* amorphous Si₀.₇₈Te₀.₂₂O₀.₇₆N₀.₈₃: ML-r2SCAN with HSE06's shift (remark: a learned potential made the glass; this method failed a lab check) estimated optical band gap (Tauc) 3.41 eV
* amorphous Pb29Ge29S42: ML-r2SCAN with HSE06's shift (remark: a learned potential made the glass; this method failed a lab check) estimated optical band gap (Tauc) 0.94 eV
* amorphous Sb21Te49S30: ML-r2SCAN with HSE06's shift (remark: a learned potential made the glass; this method failed a lab check) estimated optical band gap (Tauc) 0.70 eV
* amorphous GeO₂–Y₂O₃–TiO₂ (75 mol% GeO₂, 8.7 mol% Y₂O₃, 16.3 mol% TiO₂): ML-r2SCAN with HSE06's shift (remark: a learned potential made the glass; this method failed a lab check) estimated optical band gap (Tauc) 4.65 eV
* amorphous W37Si34Ta29 oxide: ML-r2SCAN with HSE06's shift (remark: a learned potential made the glass; this method failed a lab check) estimated optical band gap (Tauc) 4.29 eV
* amorphous Si₀.₈₂La₀.₁₈O₀.₅₉N₀.₈₈: ML-r2SCAN with HSE06's shift (remark: a learned potential made the glass; this method failed a lab check) estimated optical band gap (Tauc) 4.61 eV
* amorphous Al₂O₃–SiO₂–SrO (47.1 mol% Al₂O₃, 41.2 mol% SiO₂, 11.8 mol% SrO): ML-r2SCAN with HSE06's shift (remark: a learned potential made the glass; this method failed a lab check) estimated optical band gap (Tauc) 5.98 eV
* amorphous Ta₂O₅–HfO₂–BaO (55 mol% Ta₂O₅, 37.2 mol% HfO₂, 7.8 mol% BaO): ML-r2SCAN with HSE06's shift (remark: a learned potential made the glass; this method failed a lab check) estimated optical band gap (Tauc) 4.76 eV
* amorphous Lu₂O₃-Al₂O₃ (molar ratio 81:19): ML-r2SCAN with HSE06's shift (remark: a learned potential made the glass; this method failed a lab check) estimated optical band gap (Tauc) 5.13 eV
* amorphous Sb₄₇P₈Te₂₀Se₂₅ (at.%): ML-r2SCAN with HSE06's shift (remark: a learned potential made the glass; this method failed a lab check) estimated optical band gap (Tauc) 0.62 eV
* amorphous Te48Co37Sc15 oxide: ML-r2SCAN with HSE06's shift (remark: a learned potential made the glass; this method failed a lab check) estimated optical band gap (Tauc) 3.66 eV
* amorphous GeO₂–Sc₂O₃ (89.5 mol% GeO₂, 10.5 mol% Sc₂O₃): ML-r2SCAN with HSE06's shift (remark: a learned potential made the glass; this method failed a lab check) estimated optical band gap (Tauc) 4.72 eV
* amorphous SiO₂–La₂O₃–ZrO₂–TiO₂ (62.1 mol% SiO₂, 14.9 mol% La₂O₃, 12.6 mol% ZrO₂, 10.3 mol% TiO₂): ML-r2SCAN with HSE06's shift (remark: a learned potential made the glass; this method failed a lab check) estimated optical band gap (Tauc) 4.80 eV
* amorphous SiO₂–P₂O₅–Ta₂O₅ (90.1 mol% SiO₂, 6 mol% P₂O₅, 3.8 mol% Ta₂O₅): ML-r2SCAN with HSE06's shift (remark: a learned potential made the glass; this method failed a lab check) estimated optical band gap (Tauc) 6.00 eV
* amorphous Nb₂O₅–TeO₂–Ta₂O₅–TiO₂ (50.8 mol% Nb₂O₅, 22.6 mol% TeO₂, 10.5 mol% Ta₂O₅, 16.1 mol% TiO₂): ML-r2SCAN with HSE06's shift (remark: a learned potential made the glass; this method failed a lab check) estimated optical band gap (Tauc) 3.99 eV
* amorphous La52Ti26B19Zr3 oxide: ML-r2SCAN with HSE06's shift (remark: a learned potential made the glass; this method failed a lab check) estimated optical band gap (Tauc) 4.66 eV
* amorphous B₂O₃–HfO₂ (70.9 mol% B₂O₃, 29.1 mol% HfO₂): ML-r2SCAN with HSE06's shift (remark: a learned potential made the glass; this method failed a lab check) estimated optical band gap (Tauc) 6.60 eV
* amorphous Ta₂O₅–SiO₂–Al₂O₃ (66.1 mol% Ta₂O₅, 30.5 mol% SiO₂, 3.4 mol% Al₂O₃): ML-r2SCAN with HSE06's shift (remark: a learned potential made the glass; this method failed a lab check) estimated optical band gap (Tauc) 4.81 eV
* amorphous Bi13Ge8Se79: ML-r2SCAN with HSE06's shift (remark: a learned potential made the glass; this method failed a lab check) estimated optical band gap (Tauc) 1.43 eV
* amorphous In₂O₃–SiO₂ (35.1 mol% In₂O₃, 64.9 mol% SiO₂): ML-r2SCAN with HSE06's shift (remark: a learned potential made the glass; this method failed a lab check) estimated optical band gap (Tauc) 3.48 eV
* amorphous Si50Mo42Hf8 oxide: ML-r2SCAN with HSE06's shift (remark: a learned potential made the glass; this method failed a lab check) estimated optical band gap (Tauc) 4.27 eV
* amorphous Bi75Y25 oxide: ML-r2SCAN with HSE06's shift (remark: a learned potential made the glass; this method failed a lab check) estimated optical band gap (Tauc) 3.08 eV
* amorphous TeO₂–Nb₂O₅–WO₃ (80 mol% TeO₂, 8.1 mol% Nb₂O₅, 11.9 mol% WO₃): ML-r2SCAN with HSE06's shift (remark: a learned potential made the glass; this method failed a lab check) estimated optical band gap (Tauc) 3.54 eV
* amorphous Hf₀.₅₅Al₀.₃₁Ti₀.₁₄O₁.₁₂N₀.₄₈: ML-r2SCAN with HSE06's shift (remark: a learned potential made the glass; this method failed a lab check) estimated optical band gap (Tauc) 3.44 eV
* amorphous Ga₁₂Sb₂₆Se₆₂ (at.%): ML-r2SCAN with HSE06's shift (remark: a learned potential made the glass; this method failed a lab check) estimated optical band gap (Tauc) 1.44 eV
* amorphous La₀.₈₇Si₀.₁₃O₀.₇₇N₀.₅₃: ML-r2SCAN with HSE06's shift (remark: a learned potential made the glass; this method failed a lab check) estimated optical band gap (Tauc) 2.97 eV
* amorphous SiO₂–CaO–Nb₂O₅ (88.7 mol% SiO₂, 8.2 mol% CaO, 3.1 mol% Nb₂O₅): ML-r2SCAN with HSE06's shift (remark: a learned potential made the glass; this method failed a lab check) estimated optical band gap (Tauc) 5.10 eV
* amorphous Se50Ta45S5: ML-r2SCAN with HSE06's shift (remark: a learned potential made the glass; this method failed a lab check) estimated optical band gap (Tauc) 2.26 eV
* amorphous ZrO₂–Y₂O₃ (79.5 mol% ZrO₂, 20.5 mol% Y₂O₃): ML-r2SCAN with HSE06's shift (remark: a learned potential made the glass; this method failed a lab check) estimated optical band gap (Tauc) 5.19 eV
* amorphous SiO₂–Ta₂O₅–Nb₂O₅ (57.1 mol% SiO₂, 25 mol% Ta₂O₅, 17.9 mol% Nb₂O₅): ML-r2SCAN with HSE06's shift (remark: a learned potential made the glass; this method failed a lab check) estimated optical band gap (Tauc) 4.60 eV
* amorphous Si₀.₈₆Y₀.₁₄O₀.₇₇N₀.₇₇: ML-r2SCAN with HSE06's shift (remark: a learned potential made the glass; this method failed a lab check) estimated optical band gap (Tauc) 4.79 eV
* amorphous P₂O₅–Sc₂O₃ (57 mol% P₂O₅, 43 mol% Sc₂O₃): ML-r2SCAN with HSE06's shift (remark: a learned potential made the glass; this method failed a lab check) estimated optical band gap (Tauc) 6.28 eV